Calculated results with some random noise added

compound  symmetry  case  functional  remark  result
MgO  Fm-3m  nearest-neighbor pair of substitutional N on the O sublattice and a N_O substitution  approximate HSE06  -  binding energy in the neutral charge state -0.33 eV
InGaZnO4  P2/m  W_In-V_Zn complex, an ordered alloy  approximate HSE06  the host may rearrange around v_Zn(0)  binding energy (positive if they attract) (between neutral defects) 5.42 eV
4H-SiC  P63mc  nitrogen atom occupying a carbon site beside fluorine at a carbon site  approximate HSE06  -  binding energy of the -1 complex 1.67 eV
α-Al2O3  -  C_O-Mg_Al pair  approximate HSE06  -  binding energy of the +2 complex 1.54 eV
low quartz (SiO2)  -  As_Si-As_Si pair  approximate HSE06  the host may rearrange around As_Si–As_Si(-2)  energy released by the reaction As_Si(-1) + As_Si(-1) → As_Si–As_Si(-2) 0.46 eV
wurtzite GaN  -  Ca_Ga-Fe_Ga complex  approximate HSE06  -  binding energy of the neutral pair -0.22 eV
silicon  -  Al_Si-Fe_i pair  approximate HSE06  -  binding energy (positive if they attract) (Al_Si(-1) + Fe_i(+1) + h⁺ → Al_Si–Fe_i(+1)) 1.31 eV
wurtzite ZnO  -  single Ag atom replacing Zn immediately neighbouring an extra H atom between lattice sites  approximate HSE06  -  pair binding energy (Ag_Zn(-1) + H_i(+1) → Ag_Zn–H_i(0)) 1.6 eV
HfZrO4  Pc  La_Hf-Sr_Hf complex, an ordered alloy  approximate HSE06  the host may rearrange around La_Hf–Sr_Hf(-1)  binding energy (positive if they attract) (La_Hf(-1) + Sr_Hf(0) → La_Hf–Sr_Hf(-1)) 0.01 eV
zinc-blende GaAs  -  complex of B in place of one Ga atom and Mg at a Ga site  approximate HSE06  -  binding energy (positive if they attract) (Fermi level at the conduction band's bottom) -0.1 eV
h-BN  P63/mmc  one Mg atom in place of a host B atom next to one N atom in place of a host B atom  approximate HSE06  -  neutral binding energy 2 eV
bixbyite Y2O3  -  complex of Si substituting for Y and Si on the Y site  approximate HSE06  the host may rearrange around Si_Y–Si_Y(0)  binding energy of the neutral pair 1.82 eV
diamond  -  sulfur in place of one carbon atom next to a hydrogen interstitial  approximate HSE06  -  pair binding energy at total charge 0 2.45 eV
β-Ga2O3  -  first-neighbour pair formed by N on the O sublattice and Si at a site normally held by Ga  approximate HSE06  the host may rearrange around N_O–Si_Ga(+6); N_O–Si_Ga(+6) may not be converged  binding energy for N_O(+4) + Si_Ga(+1) + h⁺ → N_O–Si_Ga(+6) -1.2 eV
cubic Sc2O3  Ia-3  Zr_Sc-V_O complex  approximate HSE06  -  complex binding energy for total charge 0 0.3 eV
monoclinic HfO2  -  Nb-on-Hf substitution paired with Zr on the Hf sublattice at nearest-neighbour distance  approximate HSE06  -  binding energy of the 0 complex 0.71 eV